ML estimates (not simulated directly)

ML-r2SCAN+rVV10 run on rock salt-structured ZrC(001) with a Mo(110) overlayer (remark: this method failed a lab check) finished: work of interfacial separation per unit area = 3.4 J/m2
ML-r2SCAN+rVV10 run on γ-LiAlO2-structured LiAlO2(100) with a Zn(0001) overlayer (remark: this method failed a lab check) finished: work of interfacial separation per unit area = 0.4 J/m2